According to ML-r2SCAN meta-GGA, Th5Zr3NbIn3 (P-62m, #189) has a 633 nm reflectance of 63 %. According to ML-r2SCAN meta-GGA, NaSc4Ag6Ge3Te14 (P-1, #2) has a worst-axis ρ_0λ of 164 ×10⁻¹⁶ Ω m².